- Ag4IrO14Pd2V3 [C2/c]: ML-DFT-r2SCAN Δn 0.278
- ordered Ba0.75Ca0.25TiO3 [C2]: ML-r2SCAN shifted to the HSE06 gap optical anisotropy Δn in the long-wavelength limit 0.053
- CeCr2CoTcRuO12 [P312]: ML-r2SCAN+U transverse speed of sound 3.48 km s⁻¹
- GeTe2Zn [P3m1]: ML-r2SCAN+rVV10 widest phononic band gap 9 1/cm